Learned estimates of DFT results (not first-principles results)

Task: estimate the ML-r²SCAN result for ZrO$_2$ with a crystalline MoPd overlayer, interfacial oxygen 2 nm⁻² (remark: a learned potential made the glass).
Answer: unrelaxed work of separation 2.7 J/m²